These calculated values have been blurred a little, so none is exact.

Note that the approximate r2SCAN meta-GGA lowest energy found relative to the nearest pair (charge -2, 4.54 Å apart) for a defect pair of a substitutional calcium impurity at the hafnium site and a substitutional titanium impurity at the hafnium site (CaHf–TiHf) in monoclinic hafnium dioxide is about 0.2 eV.
Approximate r2SCAN meta-GGA puts the lowest energy found relative to the nearest pair (charge +1, 4.91 Å apart) for F on O's site next to Ge on Zr's site in monoclinic ZrO2 (P21/c) at about 0.1 eV.
Method: approximate r2SCAN meta-GGA; property: lowest energy found relative to the nearest pair (charge -3, 4.27 Å apart); structure: a defect pair of a substitutional magnesium impurity at the titanium site and a substitutional nitrogen impurity at the oxygen site (MgTi–NO) in anatase (titanium(IV) oxide); value: about -0.52 eV.
In the approximate r2SCAN meta-GGA description of F on O's site next to Ti on Al's site in alpha-Al2O3 (R-3c), the lowest energy found relative to the nearest pair (charge +2, 4.16 Å apart) is -0.08 eV.
For a system consisting of a defect pair of a substitutional calcium impurity at the gallium site and a substitutional scandium impurity at the gallium site (CaGa–ScGa) in gallium mononitride, the approximate r2SCAN meta-GGA lowest energy found relative to the nearest pair (charge -1, 4.5 Å apart) is about 0.05 eV.
Checked the approximate r2SCAN meta-GGA lowest energy found relative to the nearest pair (charge -1, 3.39 Å apart) for a defect pair of a substitutional hafnium impurity at the germanium site and a substitutional nitrogen impurity at the oxygen site (HfGe–NO) in α-quartz germanium oxide and got about -0.7 eV.
The approximate r2SCAN meta-GGA prediction for the lowest energy found relative to the nearest pair (charge +3, 4.13 Å apart) of a defect pair of a substitutional fluorine impurity at the oxygen site and an oxygen vacancy (FO–VO) in bixbyite indium sesquioxide (Ia-3) is about 0.07 eV.
The predicted lowest energy found relative to the nearest pair (charge +1, 4.26 Å apart) for a defect pair of a substitutional indium impurity at the tin site and an oxygen vacancy (InSn–VO) in rutile tin(IV) oxide (P42/mnm), using approximate r2SCAN meta-GGA, is about 0.7 eV.
Property: lowest energy found relative to the nearest pair (charge 0, 4.4 Å apart); system: a defect pair of a substitutional fluorine impurity at the oxygen site and a substitutional magnesium impurity at the gallium site (FO–MgGa) in β-gallia; approximate r2SCAN meta-GGA value: about 0.66 eV.
Our approximate r2SCAN meta-GGA estimate of the lowest energy found relative to the nearest pair (charge -1, 3.96 Å apart) for a defect pair of a substitutional fluorine impurity at the oxygen site and a substitutional magnesium impurity at the zirconium site (FO–MgZr) in monoclinic zirconium oxide (P21/c) is about 0.60 eV.
The predicted lowest energy found relative to the nearest pair (charge 0, 4.91 Å apart) for Ca on Zr's site next to a vacancy of O in monoclinic ZrO2 (P21/c), using approximate r2SCAN meta-GGA, is about 1.16 eV.
The predicted lowest energy found relative to the nearest pair (charge 0, 3.56 Å apart) for a defect pair of a substitutional aluminum impurity at the titanium site and a substitutional fluorine impurity at the oxygen site (AlTi–FO) in rutile titanium(IV) oxide (remark: sensitive to the host's soft mode), using approximate r2SCAN meta-GGA, is about 0.31 eV.
For a defect pair of a substitutional titanium impurity at the aluminum site and a substitutional zirconium impurity at the aluminum site (TiAl–ZrAl) in aluminium nitride, the approximate r2SCAN meta-GGA lowest energy found relative to the nearest pair (charge +2, 4.37 Å apart) is -0.13 eV.
Our approximate r2SCAN meta-GGA estimate of the lowest energy found relative to the nearest pair (charge 0, 3.89 Å apart) for a defect pair of a substitutional carbon impurity at the silicon site and a substitutional germanium impurity at the silicon site (CSi–GeSi) in beta-trisilicon tetranitride is about 0.40 eV.
Approximate r2SCAN meta-GGA predicts the lowest energy found relative to the nearest pair (charge 0, 3.75 Å apart) for a defect pair of a substitutional fluorine impurity at the oxygen site and a substitutional lanthanum impurity at the zirconium site (FO–LaZr) in monoclinic zirconium oxide to be about 0.15 eV.
With approximate r2SCAN meta-GGA, the lowest energy found relative to the nearest pair (charge +3, 3.75 Å apart) for a defect pair of a substitutional niobium impurity at the zirconium site and an oxygen vacancy (NbZr–VO) in m-zirconium oxide is about -0.22 eV.
